The room-temperature ML-estimated highest zone-centre phonon frequency of LiTlTe2 comes to 277 cm⁻¹. The room-temperature ML-estimated mean atomic volume of F4TeO2 comes to 15.13 Å³.